Values estimated by a neural network for possibly hypothetical materials:

Calculations on GaPNCl5 (P-1) with ML-r2SCAN+rVV10 yield a volume of 24.4 Å³ per atom.